Estimated by a model fitted to DFT

| crystal | symmetry | system | method | remark | result |
|---|---|---|---|---|---|
| diamond (carbon) | - | interstitial sodium atom next to an interstitial nitrogen atom | estimated HSE06 | shallow levels aren't counted | transition level ε(+1/0) measured from the VBM 1.75 eV |
| wurtzite ZnO | P63mc | Cl on O's site next to interstitial Fe | ML-HSE06 | - | binding energy for Cl_O^+1 + Fe_i^+2 ⇌ (Cl_O-Fe_i)^+3 (> 0 is attractive) -1.2 eV |